Estimated by a model fitted to DFT

Task: estimate the ML-estimated r²SCAN+rVV10 result for hexagonal TiSe(10-10) deposited on cubic Na2S(111) (remark: this method failed a lab check: work of separation).
Answer: W_sep 0.2 J m⁻²

Q: What does ML-estimated r²SCAN+rVV10 give for cubic MgCu2(111) deposited on orthorhombic Sr2Si(001) (remark: this method failed a lab check: work of separation)?
A: The W_sep is 2.2 J m⁻².

Task: estimate the ML-estimated r²SCAN+rVV10 result for tetragonal AuBr(001) deposited on orthorhombic BaTiO3(100).
Answer: W_sep 0.5 J m⁻²

Q: What does ML-estimated r²SCAN+rVV10 give for tetragonal PrSF(001) deposited on cubic GaSb(100)?
A: The W_sep is 0.4 J m⁻².